ML estimates for known or invented materials (not simulated directly):

formula & theory & energy per unit area to separate the interface into unrelaxed slabs [J/m²] \\
\hline
monolayer MoSi2N4 on Re(10-10) & ML-r2SCAN+rVV10 & 0.53 \\
monolayer PbI$_{2}$ on a RuAl(110) electrode & ML-r2SCAN+rVV10 & 1.23 \\